ML estimates (not simulated directly):

Formula; Symmetry; Functional; Estimated VBM–CBM gap [eV]
Li2 O4 Ru1 Zn1; P21/c; ML-r2SCAN; 0.39